A machine-learned model estimated all of the following values to approximate the stated functional; they are not calculations or measurements. Some random noise has been added.

The work of adhesion (energy per area to part the interface into relaxed surfaces, leaving the impurity where the energy is lower) that surrogate r2SCAN+rVV10 assigns to the Sb(0001)/LaPO4(010) (monazite structure) interface with 5.4 H atoms per square nanometre (remark: this method failed a lab check: a work of adhesion's change between two substrates) is about 0.3 J/m2.
The entry for the nearest-neighbour pair of an extra Cu atom between lattice sites and Au at a site normally held by Si in SiGe, ordered as zinc blende (the real alloy is random) records the surrogate HSE06 neutral-state binding energy as about 1.7 eV.
The short answer is that the surrogate r2SCAN+rVV10 work of separation for an overlayer of Ru(0001) on anti-CdI2-type Ta2C(01-12) with 0.21 ML of F at the buried interface (remark: this method has passed no lab check, and failed one on pairs that react) is 3.2 J/m².
Applied to the BaGe6 (relaxed from COD 4341768)/Si(110) interface with a substitutional S atom (remark: an idealized interface), surrogate r2SCAN gives the dopant segregation energy (positive if the dopant prefers the semiconductor interior to every interface site) as -1.73 eV.
System: a defect pair in GaN (P63mc) with Ti at an interstitial site next to Cl on the N sublattice; functional: surrogate HSE06; neutral-pair binding energy (positive when the pair is more stable than its separate neutral parts): -0.5 eV.
The short answer is that the surrogate HSE06 defect-pair binding energy for the nearest-neighbour pair of an extra N atom between lattice sites and the Ru-on-Ge substitution in Ge (Fd-3m) (remark: all defects neutral) is about 1.47 eV.
Surrogate HSE06 neutral-state binding energy for the first-neighbour pair formed by Sb at a site normally held by Se and the Na_i defect in WSe2 (P63/mmc): 1.4 eV.
Surrogate r2SCAN+rVV10 predicts the relaxed separation work (lower of the values for leaving the impurity on the film or on the substrate) for Na(110) bonded to Ru-ended RuSi(111) (caesium chloride structure) with H at a coverage of 1/2 ML in between (remark: this method has passed no lab check, and failed one on pairs that react) to be 1.88 J/m².
The table lists the surrogate HSE06 binding energy for an interstitial Fe atom in the first coordination shell of the Ti_i defect in wurtzite ZnO (remark: all defects neutral) as about 1.4 eV.
The short answer is that the surrogate HSE06 pair dissociation energy (energy needed to split the neutral pair into isolated neutral defects) for substitutional Ni on the Ge site directly beside an extra Co atom between lattice sites in Ge is about 1.1 eV.
